According to ML-r²SCAN+rVV10, glassy SiO2–BaO–Bi2O3 (41.7 mol% SiO2, 39.3 mol% BaO, 19 mol% Bi2O3) (remark: a learned potential made the glass) has a formation energy per atom of -2.59 eV per atom.
At the ML-r²SCAN+rVV10 level, amorphous Ta56Zr34Al10 oxide (remark: a learned potential made the glass) shows a formation energy per atom of -3.25 eV per atom.
At the ML-r²SCAN+rVV10 level, glassy HfO2–Ta2O5–GeO2 (80.2 mol% HfO2, 13 mol% Ta2O5, 6.8 mol% GeO2) (remark: a learned potential made the glass) shows a formation energy per atom of -3.44 eV per atom.
According to ML-r²SCAN+rVV10, amorphous Si68N10O10H12 at 2.172 g/cm³ (remark: a learned potential made the glass) has a formation energy per atom of -0.39 eV per atom.
At the ML-r²SCAN level, melt-quenched amorphous Fe66Lu18W16 (at.%) (remark: a learned potential made the glass) shows a formation energy per atom of 0.18 eV per atom.
According to ML-r²SCAN+rVV10, glassy Ta2O5–Nb2O5–ZrO2 (35.6 mol% Ta2O5, 33.9 mol% Nb2O5, 30.5 mol% ZrO2) (remark: a learned potential made the glass) has a formation energy per atom of -3.05 eV per atom.
At the ML-r²SCAN+rVV10 level, glassy ZnO–GeO2–Ga2O3–HfO2 (50.3 mol% ZnO, 36.6 mol% GeO2, 4.7 mol% Ga2O3, 8.4 mol% HfO2) (remark: a learned potential made the glass) shows a formation energy per atom of -1.91 eV per atom.
According to ML-r²SCAN, melt-quenched amorphous W52Ta48 (at.%) (remark: a learned potential made the glass) has a formation energy per atom of 0.26 eV per atom.
At the ML-r²SCAN+rVV10 level, glassy Fe44Al15Si35H6 (at.%, mass density 2.046 g cm⁻³) (remark: a learned potential made the glass) shows a formation energy per atom of 0.10 eV per atom.
At the ML-r²SCAN level, melt-quenched amorphous Co85Ta9P6 (at.%) (remark: a learned potential made the glass) shows a formation energy per atom of 0.02 eV per atom.
According to ML-r²SCAN+rVV10, glassy TiO2–B2O3 (84.4 mol% TiO2, 15.6 mol% B2O3) (remark: a learned potential made the glass) has a formation energy per atom of -3.08 eV per atom.
At the ML-r²SCAN+rVV10 level, glassy C86B8Si6 (mass density 1.950 g cm⁻³) (remark: a learned potential made the glass) shows a formation energy per atom of 0.55 eV per atom.
According to ML-r²SCAN+rVV10, glassy Al2O3–ZrO2–MgO (30.7 mol% Al2O3, 41.8 mol% ZrO2, 27.5 mol% MgO) (remark: a learned potential made the glass) has a formation energy per atom of -3.33 eV per atom.
According to ML-r²SCAN+rVV10, amorphous C57B20N19Si4 at 2.987 g/cm³ (remark: a learned potential made the glass) has a formation energy per atom of 0.14 eV per atom.
According to ML-r²SCAN+rVV10, glassy C9H60Si31 (mass density 2.097 g cm⁻³) (remark: a learned potential made the glass) has a formation energy per atom of 0.08 eV per atom.
According to ML-r²SCAN+rVV10, glassy TeO2–Al2O3 (72.6 mol% TeO2, 27.4 mol% Al2O3) (remark: a learned potential made the glass) has a formation energy per atom of -1.89 eV per atom.
According to ML-r²SCAN+rVV10, glassy SnO2–Al2O3–In2O3–Ga2O3 (63.9 mol% SnO2, 15.6 mol% Al2O3, 10.9 mol% In2O3, 9.5 mol% Ga2O3) (remark: a learned potential made the glass) has a formation energy per atom of -2.09 eV per atom.
According to ML-r²SCAN+rVV10, amorphous Al58Si32B10 oxide (remark: a learned potential made the glass) has a formation energy per atom of -3.03 eV per atom.
According to ML-r²SCAN+rVV10, amorphous B57N43 at 3.021 g/cm³ (remark: a learned potential made the glass) has a formation energy per atom of -0.71 eV per atom.
According to ML-r²SCAN, melt-quenched amorphous W85Ti4B11 (at.%) (remark: a learned potential made the glass) has a formation energy per atom of 0.29 eV per atom.
At the ML-r²SCAN+rVV10 level, glassy Al8C63O7H22 (at.%, mass density 1.950 g cm⁻³) (remark: a learned potential made the glass) shows a formation energy per atom of -0.15 eV per atom.
According to ML-r²SCAN+rVV10, amorphous Hf64Al17Zr12La7 oxide (remark: a learned potential made the glass) has a formation energy per atom of -3.66 eV per atom.
According to ML-r²SCAN, amorphous Co35Fe37P16Hf12 (remark: a learned potential made the glass) has a formation energy per atom of -0.21 eV per atom.
At the ML-r²SCAN+rVV10 level, glassy La2O3–HfO2–TiO2 (28.2 mol% La2O3, 43.6 mol% HfO2, 28.2 mol% TiO2) (remark: a learned potential made the glass) shows a formation energy per atom of -3.70 eV per atom.